Estimates, from a fitted model

# ML-estimated elastic constant C12 [GPa]
Co0.38Ti0.62B1.97 (P6/mmm): 118
KNbCl6: 8.0
TeCl: 9.4
PbTiCl<sub>6</sub>: 11.6
Hf(SO4)2 (P213): 81
Rb<sub>2</sub>Si<sub>2</sub>Pt<sub>3</sub>S<sub>8</sub>: 19.4
OsCu<sub>4</sub>Ca<sub>8</sub>O<sub>14</sub>: 71
RbBaF3: 22.0
Mn<sub>3</sub>As<sub>2</sub>Si<sub>3</sub>O<sub>12</sub>: 66
Sc<sub>10</sub>Ge<sub>11</sub>: 46.4
MoCo: 196
TbP2Rh2C: 127
Br2KNa: 8.8
RhCr<sub>9</sub>Al<sub>16</sub>Ce<sub>2</sub>: 42.5
Y<sub>3</sub>Nd<sub>4</sub>Na<sub>3</sub>S<sub>12</sub>: 34.9
KNa3I3Br: 9.2
cubic Co<sub>1.54</sub>Ti<sub>1.46</sub>O<sub>4</sub> (#227): 147
Ni<sub>2</sub>YbB<sub>2</sub>Sb: 95
FeRhNi (Fm-3m): 165
MnCd2Ga: 54
NdCe<sub>2</sub>As<sub>3</sub>O<sub>12</sub>: 63
tetragonal VDyS<sub>4</sub> (#141): 22.4
CeHoAl2: 41.0
KLiSeO4 (P63): 23.7